Estimates, from a fitted model

# ML-estimated band gap [electron volts]
Cd0.01In0.99Te0.04As0.96 = 0.54
AuNaK2I6 = 1.3
TlMn5CsS12 = 1.5
Sb2Se0.86S2.14 = 1.4
Al2GeSe = 1.8
Si0.5Ge0.5As = 1.0
Cs0.8K0.2SiBiS4 (No. 14) = 2.1
ZrS0.95Se1.05 (No. 164) = 1.4
NaSiAgHgSe4 = 1.8
In0.01B0.99Sb = 1.5
InRb3P2 = 1.2
CsTe2 (No. 122) = 0.9
Li0.7Na0.3AsPdS4 = 1.6
Sr0.04Mn0.96Ga2Se4 = 2.6
BiK = 0.20
Na6MnGe6Te25Co9 = 0.66
Te0.47Se0.53 = 1.0
BiBaS3 = 1.3
Si0.068Ge0.7328B0.1832Sn0.016 = 0.73
SmCsGeS4 = 3.2
NiMo2K2CdO7 = 1.9
Nb2Dy4Ba5O16 = 3.9
Nd0.45Pr2.55BWO9 = 3.7
MgS0.1Te0.9 = 3.3
ScKTe2 = 1.7
SnCuAg2Se4 = 0.62
Mn0.5Zn0.5SiN2 = 3.8
Y0.9Co0.1OF = 3.9
Rb1.26Bi0.9Se1.74 = 0.9
Al3Ba9B2Se12Cl9 = 3.3
K2Pr2Sb2S9 = 2.1
Ge0.34TePb0.66 = 0.40